Compound, Symmetry, Method, Formation enthalpy [eV atom⁻¹]
RaSi₄O₉, P6̄c2, ML-HSE06, -2.96